Estimates, from a fitted model

Does anyone have the ML-estimated band gap E_g of Bi₂Te₁.₂₂Se₀.₉₃₁S₀.₇₄O₀.₀₄₉ (R3̄m) handy?
It's 0.44 eV.

Does anyone have the ML-estimated band gap E_g of Ga₀.₂₆In₀.₇₄As₀.₇Sb₀.₃ handy?
It's 0.29 eV.

Does anyone have the ML-estimated band gap E_g of CuSb₀.₉₆As₀.₀₄S₂ handy?
It's 1.30 eV.

Does anyone have the ML-estimated Debye temperature of Cd41Pt8 handy?
It's 199 kelvin.

Does anyone have the ML-estimated formation enthalpy of CrFe₇S₁₂ handy?
It's -0.63 eV atom⁻¹.

Does anyone have the ML-estimated band gap E_g of Na₂Sc₀.₁B₀.₉HO₃ (Pnma) handy?
It's 5.32 eV.

Does anyone have the ML-estimated band gap E_g of MoSe1.649As0.051Te0.32 (P63/mmc) handy?
It's 1.07 eV.

Does anyone have the ML-estimated band gap E_g of Ba2P2S5 (P21) handy?
It's 3.35 eV.

Does anyone have the ML-estimated band gap E_g of RbZnHSO₅ handy?
It's 6.51 eV.

Does anyone have the ML-estimated band gap E_g of Mg₀.₀₆Al₂Cd₀.₉₄S₄ handy?
It's 3.89 eV.

Does anyone have the ML-estimated band gap E_g of InGaCu₂O₅ handy?
It's 2.33 eV.

Does anyone have the ML-estimated band gap E_g of GeAgAlS4 handy?
It's 2.62 eV.

Does anyone have the ML-estimated band gap E_g of Li₅GaS₄ handy?
It's 4.09 eV.

Does anyone have the ML-estimated bulk modulus of Ge₆Cl₁₀O₇ handy?
It's 9.2 GPa.

Does anyone have the ML-estimated elastic stiffness c_12 of SeSr₀.₆Zn₀.₄ handy?
It's 30.2 GPa.

Does anyone have the ML-estimated band gap E_g of Nb₂Tl₃AsSe₁₁ handy?
It's 0.83 eV.